Values estimated by a neural network (not calculations)

formula & space group & method & VB1–VB2 splitting [eV] \\
\hline
Ca9As4S15 & R3m & ML-r2SCAN+rVV10 & 0.005 \\
Na$_{2}$GeOSe$_{2}$ & #12 & ML-r2SCAN+rVV10 & 0.060 \\
SrTiSiO$_{5}$ & #15 & ML-r2SCAN meta-GGA & 0.021 \\
C11H16F4Se & P-1 & ML-r2SCAN+rVV10 & 0.075 \\
C$_{8}$H$_{8}$Cl$_{2}$N$_{4}$Zn & #68 & ML-r2SCAN+rVV10 & 0.004 \\
Cs$_{2}$ThSe$_{3}$ & #12 & ML-r2SCAN+rVV10 & 0.002 \\
CsSr$_{2}$TaSe$_{5}$ & #71 & ML-r2SCAN meta-GGA & 0.092 \\
NaMgBiTe4 & Pm & ML-r2SCAN meta-GGA & 0.333 \\
C$_{6}$H$_{13}$O$_{3}$V & #11 & ML-r2SCAN+rVV10 & 0.000 \\
Cs$_{2}$Mg$_{5}$Te$_{3}$As$_{6}$P$_{2}$ & #6 & ML-r2SCAN+rVV10 & 0.188 \\
FrAcS2 & R-3m & ML-r2SCAN+rVV10 & 0.002 \\
Pb$_{7}$H$_{9}$Cl$_{4}$Na$_{2}$NO & #2 & ML-r2SCAN+rVV10 & 0.142 \\